Machine-learning estimates for possibly hypothetical materials (not simulated directly):

Calculations on amorphous Hf62Zr26Ta10Si2 oxide with ML-r²SCAN+rVV10 (remark: a learned potential made the glass) yield a dens. of 8.20 g/cm³.
With ML-r²SCAN+rVV10, we obtain for melt-quenched amorphous S0.37Se0.34Ge0.29 (remark: a learned potential made the glass) a dens. of 3.32 g/cm³.
With ML-r²SCAN+rVV10, we obtain for melt-quenched amorphous Zn0.36Hf0.34Al0.16Ta0.14O1.63 (remark: a learned potential made the glass) a dens. of 7.31 g/cm³.
Calculations on melt-quenched amorphous Mg0.42Sb0.33Se0.25 with ML-r²SCAN+rVV10 (remark: a learned potential made the glass) yield a dens. of 4.42 g/cm³.
With ML-r²SCAN+rVV10, we obtain for melt-quenched amorphous aluminum silicon oxynitride (Al0.67Si0.33O1.382N0.188) (remark: a learned potential made the glass) a dens. of 2.92 g/cm³.
Calculations on a-In0.63Bi0.19As0.18 with ML-r²SCAN+rVV10 (remark: a learned potential made the glass) yield a dens. of 7.18 g/cm³.
Calculations on melt-quenched amorphous Ta0.37Ti0.33Al0.3O2.04 with ML-r²SCAN+rVV10 (remark: a learned potential made the glass) yield a dens. of 5.50 g/cm³.
With ML-r²SCAN+rVV10, we obtain for amorphous Hf88Fe8Ni4 oxide (remark: a learned potential made the glass) a dens. of 9.20 g/cm³.
With ML-r²SCAN+rVV10, we obtain for melt-quenched amorphous Te0.63Sb0.37 (remark: a learned potential made the glass) a dens. of 5.87 g/cm³.
Calculations on melt-quenched amorphous aluminum lanthanum oxynitride (Al0.55La0.45O0.93N0.38) with ML-r²SCAN+rVV10 (remark: a learned potential made the glass) yield a dens. of 4.89 g/cm³.
With ML-r²SCAN+rVV10, we obtain for melt-quenched amorphous hafnium strontium tellurium oxynitride (Hf0.46Sr0.39Te0.15O1.337N0.182) (remark: a learned potential made the glass) a dens. of 6.73 g/cm³.
Calculations on melt-quenched amorphous Ba0.7Si0.3O1.3 with ML-r²SCAN+rVV10 (remark: a learned potential made the glass) yield a dens. of 4.95 g/cm³.
With ML-r²SCAN+rVV10, we obtain for melt-quenched amorphous Zn0.76Sn0.13Ga0.11Ox (remark: a learned potential made the glass) a dens. of 5.75 g/cm³.
Calculations on melt-quenched amorphous germanium-nitrogen (75 at.% Ge and 25 at.% N) with ML-r²SCAN (remark: a learned potential made the glass) yield a dens. of 4.98 g/cm³.
With ML-r²SCAN+rVV10, we obtain for melt-quenched amorphous P0.73Ba0.27O2.1 (remark: a learned potential made the glass) a dens. of 3.48 g/cm³.
With ML-r²SCAN+rVV10, we obtain for melt-quenched amorphous La0.51Y0.44Ta0.05O1.55 (remark: a learned potential made the glass) a dens. of 5.89 g/cm³.
Calculations on melt-quenched amorphous Sn0.39Ge0.36In0.14P0.11O1.98 with ML-r²SCAN+rVV10 (remark: a learned potential made the glass) yield a dens. of 5.26 g/cm³.
Calculations on melt-quenched amorphous Si0.68Al0.27Y0.05O1.84 with ML-r²SCAN+rVV10 (remark: a learned potential made the glass) yield a dens. of 2.52 g/cm³.
Calculations on melt-quenched amorphous Zn0.72Ge0.18W0.1O1.38 with ML-r²SCAN+rVV10 (remark: a learned potential made the glass) yield a dens. of 5.62 g/cm³.
With ML-r²SCAN+rVV10, we obtain for melt-quenched amorphous In0.4Sn0.27Nb0.23W0.1O2.02 (remark: a learned potential made the glass) a dens. of 6.26 g/cm³.
With ML-r²SCAN+rVV10, we obtain for melt-quenched amorphous Te0.6Ag0.29Ta0.11 (remark: a learned potential made the glass) a dens. of 7.36 g/cm³.
Calculations on melt-quenched amorphous indium gallium tin oxide (Ga/(In+Ga+Sn) = 0.34, Sn/(In+Ga+Sn) = 0.26) with ML-r²SCAN+rVV10 (remark: a learned potential made the glass) yield a dens. of 6.34 g/cm³.
Calculations on amorphous As11Ga4Te85 with ML-r²SCAN+rVV10 (remark: a learned potential made the glass) yield a dens. of 5.61 g/cm³.
Calculations on melt-quenched amorphous tin indium oxide (In/(Sn+In) = 0.5) with ML-r²SCAN+rVV10 (remark: a learned potential made the glass) yield a dens. of 6.74 g/cm³.